Q: What does ML-r2SCAN meta-GGA give for BaCa2La (P4/mmm)?
A: The plasma energy is 1.88 eV.